These calculated values have been blurred a little, so none is exact

We ran approximate HSE06 on a Zr_Hf substitution next to a hafnium vacancy in ferroelectric orthorhombic HfO2 (remark: Zr_Hf–v_Hf(-4) may not be converged; Zr_Hf–v_Hf can rearrange into a lower defect) and found that its -2/-4 level, VBM-referenced is 2.11 eV.